Estimated by a model fitted to DFT

| Formula | Functional | Work of separation [J/m²] |
|---|---|---|
| Er(0001) (P63/mmc) deposited on TbZn(110) (Pm-3m) | ML-predicted r2SCAN+rVV10 | 2.4 |
| LaCd(111) (Pm-3m) deposited on Li(110) (Im-3m) | ML-predicted r2SCAN+rVV10 | 1.3 |